Estimates, from a fitted model

For each compound: ML-estimated enthalpy of formation [eV per atom]; ML-estimated Debye temperature θ_D [K]; ML-estimated modulus of elasticity [gigapascals]
PdPt3 = -0.01 249 173
S11Sn34 = -0.28 184 46.2
IMg = -0.97 183 31.7
NiH2 = 0.01 589 158
TbI3O12 = -0.76 289 67
Cr0.39V0.61O2 = -2.37 485 114
Mo0.5Au2.5 = 0.13 175 109
Li2Ta = 0.15 256 56
Au3Rh [Pm-3m, no. 221] = 0.08 182 103
AlTiZn2 = -0.34 469 178
GaS3 = -0.60 254 38.6
CCa6Co7O18 = -2.13 428 130
O8Pt3Sr2 = -1.51 321 115
O11SrTi5 = -3.33 561 186
Se3SiY4 = -1.82 313 114
LaTeS6P = -0.86 221 36.1
ErHf12 = -0.08 230 132
ClF5 = -0.71 184 13.1
O4P2Sr = -2.59 350 58
Ag4Zr [Pnma, no. 62] = -0.08 242 108
As2IInS4 = -0.34 188 30.6
V2Al5 = -0.26 673 225
Sc3Sn = -0.59 312 98
KTlS = -0.82 143 22.1
AgKS [Pnma, no. 62] = -0.80 211 34.6
HfAl1.1Zn1.9 = -0.41 377 181
Ca2SbN3 = -0.73 449 144
CrH3 = 0.09 653 145
FeZrO3 [R-3c] = -2.81 491 176
Mo4Sn = 0.02 388 266
Bi2S4Zn = -0.50 202 49.6
MnReSe6Sr2 = -1.14 197 53